Estimates for ideal, clean interfaces

We ran estimated r2SCAN+rVV10 on a film of V(110) on Si-terminated Mo₅Si₃(110) (W5Si3 type) (remark: this method has passed no lab check, and failed one on pairs that react) and found that its work of separation (WoS) is 4.87 J m⁻².
When Ta₃Al₂C(100)/Mo₃Si(110) is calculated with estimated r2SCAN+rVV10, the work of interfacial separation is 5.05 J m⁻².
We ran estimated r2SCAN+rVV10 on ScPd₃(111)/NbB₂(0001) and found that its work of interfacial separation is 4.44 J m⁻².
We ran estimated r2SCAN+rVV10 on Fm-3m CaTe(100) on R3m GeTe(11-20) and found that its work of interfacial separation is 0.47 J m⁻².
We ran estimated r2SCAN+rVV10 on Pm-3m CuAu3(110) on Pmn21 WTe2(001) and found that its work of interfacial separation is 1 J m⁻².
When δ-NbN(100)/TiPtSn(100) is calculated with estimated r2SCAN+rVV10 (remark: this method failed a lab check: work of separation), the work of interfacial separation is 1.83 J m⁻².
We ran estimated r2SCAN+rVV10 on Li(110)/Pd₂Si(101̄0) and found that its work of interfacial separation is 2.38 J m⁻².
We ran estimated r2SCAN+rVV10 on Co₂B(101)/NiSi₂(111) and found that its work of interfacial separation is 4.04 J m⁻².
When WS₂(0001)/InN(112̄0) is calculated with estimated r2SCAN+rVV10, the work of interfacial separation is 0.42 J m⁻².
We ran estimated r2SCAN+rVV10 on Ca₄P₂O(001)/AgInTe₂(001) and found that its work of interfacial separation is 1.13 J m⁻².
When P-6m2 WN(10-12) on Pnma Sb2S3(100) is calculated with estimated r2SCAN+rVV10 (remark: this method failed a lab check: work of separation), the work of interfacial separation is 2.4 J m⁻².
When a film of Ba(110) on TiAl-terminated Ti₃AlN(001) (antiperovskite type) is calculated with estimated r2SCAN+rVV10 (remark: this method has passed no lab check, and failed one on pairs that react), the work of separation (WoS) is 1.43 J m⁻².
We ran estimated r2SCAN+rVV10 on Sc₃InN(111)/CoSi₂(111) and found that its work of interfacial separation is 3.3 J m⁻².
When Bi₁₂GeO₂₀(100)/RbAlF₄(001) is calculated with estimated r2SCAN+rVV10, the work of interfacial separation is 0.27 J m⁻².
When AlB₂(0001)/MoSi₂(101) is calculated with estimated r2SCAN+rVV10, the work of interfacial separation is 2.81 J m⁻².
When NaBr(110)/Sr₃GeO(100) is calculated with estimated r2SCAN+rVV10, the work of interfacial separation is 0.53 J m⁻².
We ran estimated r2SCAN+rVV10 on Pbcn AlTaO4(010) on P42/mnm NiF2(110) and found that its work of interfacial separation is 0.7 J m⁻².
We ran estimated r2SCAN+rVV10 on CoSi(100)/MnPt(001) and found that its work of interfacial separation is 3.58 J m⁻².
We ran estimated r2SCAN+rVV10 on Sb(011̄5)/Ag₂F(011̄1) and found that its work of interfacial separation is 0.82 J m⁻².
When P63/mmc Ti(10-10) on Pnnm OsSb2(010) is calculated with estimated r2SCAN+rVV10 (remark: this method failed a lab check: work of separation), the work of interfacial separation is 3.34 J m⁻².
We ran estimated r2SCAN+rVV10 on Pd(111) on Si-ended V3Si(111) (A15 structure) (remark: this method has passed no lab check, and failed one on pairs that react) and found that its work of separation (WoS) is 4.49 J m⁻².
We ran estimated r2SCAN+rVV10 on a film of Ba(110) on CaMoO₄(001) (scheelite type) (remark: this method failed a lab check: a work of adhesion's change between two substrates) and found that its work of separation (WoS) is 0.99 J m⁻².
We ran estimated r2SCAN+rVV10 on Ni₃Sn₄(100)/Er₂O₂Se(0001) (remark: this method failed a lab check: work of separation) and found that its work of interfacial separation is 1.22 J m⁻².
When V₂GaC(101̄0)/TaB₂(101̄1) is calculated with estimated r2SCAN+rVV10, the work of interfacial separation is 1.7 J m⁻².
When a film of Al(001) on B-terminated VB₂(0001) (aluminium diboride type) is calculated with estimated r2SCAN+rVV10 (remark: this method has passed no lab check, and failed one on pairs that react), the work of separation (WoS) is 2.98 J m⁻².
We ran estimated r2SCAN+rVV10 on a film of Y(0001) on S-terminated Ti₂SC(0001) (211 MAX type) (remark: this method has passed no lab check, and failed one on pairs that react) and found that its work of separation (WoS) is 3.51 J m⁻².
When a film of Ir(001) on Ca-terminated CaZrO₃(010) (orthorhombic perovskite type) is calculated with estimated r2SCAN+rVV10 (remark: this method failed a lab check: a work of adhesion's change between two substrates), the work of separation (WoS) is 1.49 J m⁻².
We ran estimated r2SCAN+rVV10 on NiSi(001)/Ho(101̄0) and found that its work of interfacial separation is 3.67 J m⁻².
We ran estimated r2SCAN+rVV10 on Fd-3m C(111) on Pnma LaYO3(001) and found that its work of interfacial separation is 1.66 J m⁻².
When CoGa(110)/YScO₃(001) is calculated with estimated r2SCAN+rVV10 (remark: this method failed a lab check: work of separation), the work of interfacial separation is 1.39 J m⁻².
When Fm-3m SrO(100) on Pnma SrSnO3(010) is calculated with estimated r2SCAN+rVV10, the work of interfacial separation is 1.15 J m⁻².
When PtTe₂(0001)/VNi₃(001) is calculated with estimated r2SCAN+rVV10, the work of interfacial separation is 2.24 J m⁻².